Rough figures, taken from calculations and perturbed at random.

The approximate HSE06 number for the binding energy (positive if they attract) (La_Hf(+1) + La_Zr(+1) → La_Hf–La_Zr(+2)) of a La substitutional on Hf complexed with a La substitutional on Zr (La$_\text{Hf}$–La$_\text{Zr}$) in ordered Hf$_{0.5}$Zr$_{0.5}$O$_{2}$ (Pc, an ordered alloy) (remark: the host may rearrange around La_Hf–La_Zr(+2); the host may rearrange around La_Hf(+1); the host may rearrange around La_Zr(+1)) is 0.85 eV.
Within the approximate PBE0 approximation, the binding energy (positive if they attract) (Ta_Hf(+1) + N_i(+1) → Ta_Hf–N_i(+2)) for a Ta substitutional on Hf complexed with a N interstitial defect (Ta$_\text{Hf}$–N$_\text{i}$) in monoclinic HfO$_{2}$ (remark: Ta_Hf–N_i can rearrange into a lower defect; N_i can rearrange into a lower defect) takes the value -0.49 eV.
The approximate HSE06 prediction for the binding energy (positive if they attract) (F_O(+1) + N_O(+2) → F_O–N_O(+3)) of a F substitutional on O complexed with a N substitutional on O (F$_\text{O}$–N$_\text{O}$) in monoclinic HfO$_{2}$ is about -0.35 eV.
Question: For a Zr substitutional on In complexed with an O self-interstitial (Zr$_\text{In}$–O$_\text{i}$) in bixbyite In$_{2}$O$_{3}$ (Ia$\bar{3}$), what is the binding energy (positive if they attract) (Zr_In(+1) + O_i(0) → Zr_In–O_i(+1)) in approximate r2SCAN? Answer: about 0.50 eV.
The approximate HSE06 data give the binding energy (positive if they attract) (F_N(+2) + Mn_Ga(0) → F_N–Mn_Ga(+2)) for a F substitutional on N complexed with a Mn substitutional on Ga (F$_\text{N}$–Mn$_\text{Ga}$) in wurtzite GaN as 0.5 eV.
Approximate PBE0 | B on N's site next to N on B's site in h-BN (P63/mmc) | binding energy (positive if they attract) (B_N(0) + N_B(+1) → B_N–N_B(+1)) | 5.13 eV
According to approximate r2SCAN, the binding energy (positive if they attract) (v_Be(-1) + v_Be(-1) → v_Be–v_Be(-2)) for a beryllium divacancy (V$_\text{Be}$–V$_\text{Be}$) in wurtzite BeO (remark: v_Be–v_Be can rearrange into a lower defect) equals -0.2 eV.
Approximate PBE0 | a N substitutional on O complexed with a La vacancy (N$_\text{O}$–V$_\text{La}$) in rhombohedral perovskite LaAlO$_{3}$ | binding energy (positive if they attract) (N_O(+3) + v_La(-2) → N_O–v_La(+1)) | 3.41 eV
Within the approximate HSE06 approximation, the binding energy (positive if they attract) (Pt_Si(-1) + Li_i(+1) + e⁻ → Pt_Si–Li_i(-1)) for a Pt substitutional complexed with a Li interstitial defect (Pt$_\text{Si}$–Li$_\text{i}$) in c-Si takes the value 0.88 eV.
At the approximate HSE06 level, the binding energy (positive if they attract) (Li_Mg(0) + Na_Mg(-1) → Li_Mg–Na_Mg(-1)) for a Li substitutional on Mg complexed with a Na substitutional on Mg (Li$_\text{Mg}$–Na$_\text{Mg}$) in rock-salt MgO is about 0.40 eV.
With approximate HSE06, the binding energy (positive if they attract) (Al_Hf(0) + Sr_Hf(+1) → Al_Hf–Sr_Hf(+1)) for Al on Hf's site next to Sr on Hf's site in monoclinic HfO2 (P21/c) (remark: the host may rearrange around Al_Hf–Sr_Hf(+1); a lower state of Al_Hf–Sr_Hf(+1) may be missing; the host may rearrange around Sr_Hf(+1)) is about 1.33 eV.
Method: approximate PBE0; property: binding energy (positive if they attract) (Al_Si(-1) + B_Si(0) → Al_Si–B_Si(-1)); structure: an Al substitutional on Si complexed with a B substitutional on Si (Al$_\text{Si}$–B$_\text{Si}$) in β-Si$_{3}$N$_{4}$; value: about 0.3 eV.
The approximate r2SCAN binding energy (positive if they attract) (O_F(-1) + v_F(-1) → O_F–v_F(-2)) for an O substitutional on F complexed with a F vacancy (O$_\text{F}$–V$_\text{F}$) in cubic CaF$_{2}$ is -0.76 eV.
This section concerns a La substitutional on Hf complexed with a Sc substitutional on Hf (La$_\text{Hf}$–Sc$_\text{Hf}$) in HfO$_{2}$ (Pca2$_{1}$) (remark: the host may rearrange around La_Hf–Sc_Hf(+2); the host may rearrange around La_Hf(+1); the host may rearrange around Sc_Hf(+1)), whose binding energy (positive if they attract) (La_Hf(+1) + Sc_Hf(+1) → La_Hf–Sc_Hf(+2)) in approximate PBE0 is about 1.22 eV.
The approximate HSE06 binding energy (positive if they attract) (Fermi level at mid-gap) for a F substitutional on O complexed with a K substitutional on Sn (F$_\text{O}$–K$_\text{Sn}$) in alpha-SnO is about 0.72 eV.
